Surrogate-model predictions

Pt2B (0001) [P6_3/mmc]/BaAg2 (011) [Imma] stack
functional: surrogate r2SCAN+rVV10
work of separation: 2.3 J/m²

Pm-3m PdCu3(111) on P-3m1 Pr2O2S(0001)
functional: surrogate r2SCAN+rVV10
remark: this method failed a lab check: work of separation
work of separation: 1.17 J/m²

La2BiO2 (103) [I4/mmm]/PtIn2 (110) [Fm-3m] stack
functional: surrogate r2SCAN+rVV10
work of separation: 1.12 J/m²

Ca (111) [Fm-3m]/Fe3Al (100) [Fm-3m] stack
functional: surrogate r2SCAN+rVV10
work of separation: 2.04 J/m²

Y2C (0001) [R-3m]/NbC (100) [Fm-3m] stack
functional: surrogate r2SCAN+rVV10
work of separation: 2.68 J/m²

Bi2Ru2O7 (111) [Fd-3m]/Ta (111) [Im-3m] stack
functional: surrogate r2SCAN+rVV10
work of separation: 4.75 J/m²

NiTe2 (0001) [P-3m1]/NbSi2 (10-10) [P6_222] stack
functional: surrogate r2SCAN+rVV10
work of separation: 1.69 J/m²

Zr5Si3 (10-10) [P6_3/mcm]/Hf5Si3 (10-10) [P6_3/mcm] stack
functional: surrogate r2SCAN+rVV10
work of separation: 4.99 J/m²

RuO2 (110) [P4_2/mnm]/Sr2NBr (10-11) [R-3m] stack
functional: surrogate r2SCAN+rVV10
remark: this method failed a lab check: work of separation
work of separation: 1.38 J/m²

PdAs2 (100) [Pa-3]/ZnSnAs2 (100) [I-42d] stack
functional: surrogate r2SCAN+rVV10
remark: this method failed a lab check: work of separation
work of separation: 1.21 J/m²

RuSi (110) [P2_13]/Ag2O (110) [Pn-3m] stack
functional: surrogate r2SCAN+rVV10
work of separation: 3.24 J/m²

ZnGeAs2 (110) [I-42d]/Hf2N2S (0001) [P-3m1] stack
functional: surrogate r2SCAN+rVV10
work of separation: 0.65 J/m²

Ir (111) coating on orthorhombic perovskite-structured YAlO3 (100)
functional: surrogate r2SCAN+rVV10
remark: this method failed a lab check: a work of adhesion's change between two substrates
work of separation: 1.45 J/m²

NiSi (001) [Pnma]/NiTe2 (0001) [P-3m1] stack
functional: surrogate r2SCAN+rVV10
work of separation: 1.22 J/m²

YIr2 (110) [Fd-3m]/PrMg (110) [Pm-3m] stack
functional: surrogate r2SCAN+rVV10
work of separation: 3.52 J/m²

LuRh2 (100) [Fd-3m]/BN (100) [F-43m] stack
functional: surrogate r2SCAN+rVV10
remark: this method failed a lab check: work of separation
work of separation: 3.55 J/m²